Learned estimates of DFT results for real and hypothetical materials (not simulated directly).

crystal & space group & functional & mean imaginary part of the interband dielectric function from 800 to 2500 nm \\
\hline
Sb$_3$Bi$_2$ & Fdd2, no. 43 & ML-r2SCAN+rVV10 & 59.9 \\
PdY & P6$_3$/mmc, no. 194 & ML-r2SCAN & 28.6 \\